Estimated by a model fitted to DFT

The 1NN complex of one Li atom in place of a host Hf atom with a vacancy on the O sublattice in monoclinic HfO2 was studied in ML-predicted HSE06, where its fixed-charge binding energy for Li_Hf(-3) + v_O(+2) → Li_Hf–v_O(-1) equals 2.6 eV. The F_O substitutional defect as a nearest neighbour of interstitial N in α-Al2O3 in R-3c was studied in ML-estimated HSE06, where its binding energy for E_F pinned at the conduction band's bottom equals 1.32 eV. Within ML-HSE06, a nearest-neighbor pair of Ta in place of one Ga atom and a C atom occupying a Ga site in wurtzite GaN in P63mc is found to have a E_B (neutral) of 1.12 eV. Within ML-estimated HSE06, an extra Mn atom between lattice sites in the first coordination shell of interstitial Ni in 2H-MoS2 in P63/mmc is found to have a binding energy (positive if they attract) (Fermi level at the valence band's top) of -0.62 eV. The Ti-on-B substitution next to the W-on-B substitution in cubic BN was studied in ML-HSE06, where its binding energy (positive if they attract) (Ti_B(+1) + W_B(+1) → Ti_B–W_B(+2)) equals -0.01 eV. Within surrogate HSE06, the Mg_Si substitutional defect in the first coordination shell of Ni occupying one Si site in 4H-SiC is found to have a binding energy (attraction positive) for Mg_Si(0) + Ni_Si(0) → Mg_Si–Ni_Si(0) of 0.58 eV. Within ML-estimated HSE06, the V_Ga-O_i pair in β-Ga2O3 in C2/m is found to have a fixed-charge binding energy (q = -1) of 1.95 eV. Within estimated HSE06, Zn on the Ga sublattice and the Ga_i defect side by side in zinc-blende GaAs is found to have an energy lowering upon pairing, Zn_Ga(-1) + Ga_i(+1) → Zn_Ga–Ga_i(0) of 0.58 eV. A nearest-neighbor pair of a silicon interstitial and palladium in place of one silicon atom in diamond cubic Si in Fd-3m was studied in ML-estimated HSE06, where its binding energy in the neutral charge state equals 2.47 eV. A Be atom occupying an In site next to Si on the In site in bixbyite In2O3 in Ia-3 was studied in ML-predicted HSE06, where its binding energy with the Fermi level at mid-gap equals 0.64 eV. The Sc-on-In substitution and W occupying one In site side by side in zinc-blende InP was studied in estimated HSE06, where its binding energy of the +3 complex equals -0.03 eV. Hf on Mg's site next to a vacancy of Mg in rock-salt MgO was studied in ML-estimated HSE06, where its binding energy (positive if they attract) (Fermi level at the conduction band's bottom) equals 0.45 eV. Within ML-predicted HSE06, a complex of one Nb atom in place of a host Zr atom and the P-on-O substitution at nearest-neighbour separation in monoclinic ZrO2 in P21/c is found to have a fixed-charge binding energy (q = +6) of -0.46 eV. Within estimated HSE06, Cl on Se's site next to interstitial F in 2H-WSe2 is found to have a binding energy (positive if they attract) (Cl_Se(+1) + F_i(-1) → Cl_Se–F_i(0)) of 0.7 eV. Within ML-estimated HSE06, Al on Ti's site next to La on Ti's site in anatase TiO2 is found to have a stabilization energy of the pair in Al_Ti(-1) + La_Ti(0) → Al_Ti–La_Ti(-1) of 0.41 eV. The Se_N substitutional defect paired with substitutional In on the Si site at nearest-neighbour distance in β-Si3N4 was studied in surrogate HSE06, where its binding energy (Fermi level at the valence band's top) equals 0.51 eV. The nearest-neighbour configuration of a single S atom replacing O and Hf on the Si sublattice in alpha-quartz SiO2 was studied in ML-HSE06, where its binding energy (positive if they attract) (Hf_Si(0) + S_O(+2) → Hf_Si–S_O(+2)) equals 1.87 eV. Be substituting for Hf next to a Zr_i interstitial in HfZrO4 in Pc (an ordered alloy) was studied in surrogate HSE06, where its Fermi-level-dependent binding energy at the host's own trapped hole's level equals 1.23 eV. A potassium atom at an interstitial site beside magnesium at a silicon site in sinoite (Si2N2O) was studied in surrogate HSE06, where its complex binding energy with E_F at mid-gap equals 2.02 eV. Within ML-predicted HSE06, Sn on In's site next to Zr on In's site in CuAu-I ordered InGaAs2 (an ordered alloy) is found to have a binding energy (positive if they attract) (between neutral defects) of -0.27 eV.